CsAlSi7Te12 (space group P1), Cs and Te on each other's sites, charge: 0 by ML-r2SCAN+rVV10 => swap energy ΔE$_{swap}$ for two nearby atoms 2.19 eV
Ca$_3$Y$_9$Al$_4$ (space group P6$_3$/mmc), (Al_Y + Y_Al) defect complex, charge: 0 by ML-r2SCAN => swap energy ΔE$_{swap}$ for two nearby atoms 1.25 eV
Y$_2$CdGa$_6$Au$_6$ (space group Imm2), (Au_Cd + Cd_Au) defect complex, charge: 0 by ML-r2SCAN => swap energy ΔE$_{swap}$ for two nearby atoms 0.08 eV
Sc6InP2S3 (space group C2/m), S and In on each other's sites, charge: 0 by ML-r2SCAN => swap energy ΔE$_{swap}$ for two nearby atoms 1.34 eV
ZrSeS (space group R3m), (S_Se + Se_S) defect complex, charge: 0 by ML-r2SCAN+rVV10 => swap energy ΔE$_{swap}$ for two nearby atoms -0.05 eV
DyNbO4 (space group C2/m), Dy and Nb on each other's sites, charge: 0 by ML-r2SCAN => swap energy ΔE$_{swap}$ for two nearby atoms 2.51 eV
RhZn$_{15}$ (space group P$\bar{6}$m2), (Rh_Zn + Zn_Rh) defect complex, charge: 0 by ML-r2SCAN => swap energy ΔE$_{swap}$ for two nearby atoms 0.02 eV
W$_{11}$Si$_5$ (space group Pm$\bar{3}$m), (W_Si + Si_W) defect complex, charge: 0 by ML-r2SCAN => swap energy ΔE$_{swap}$ for two nearby atoms 1.63 eV
ZrNb3 (space group I4/mmm), Nb and Zr on each other's sites, charge: 0 by ML-r2SCAN => swap energy ΔE$_{swap}$ for two nearby atoms -0.04 eV
MnPd$_4$BaIn$_2$ (space group P4/mmm), (Ba_Mn + Mn_Ba) defect complex, charge: 0 by ML-r2SCAN => swap energy ΔE$_{swap}$ for two nearby atoms 2.04 eV
Zr3Au5 (space group P4/mmm), Au and Zr on each other's sites, charge: 0 by ML-r2SCAN => swap energy ΔE$_{swap}$ for two nearby atoms 1.70 eV
InAl$_3$As$_4$ (space group P$\bar{4}$3m), (Al_In + In_Al) defect complex, charge: 0 by ML-r2SCAN => swap energy ΔE$_{swap}$ for two nearby atoms -0.10 eV